Machine-learning estimates for known or invented materials (not simulated directly).

Calculations on monoclinic Au2 F8 Zn1 [P21/c] (temp. 300 K) with ML-DFT (r2SCAN) yield a κ_lat (c axis) of 1.49 W/m·K. Calculations on BaGeCO6 [R-3c] (at 300 K) with ML-DFT (r2SCAN) yield a κ_lat (c axis) of 1.81 W/m·K.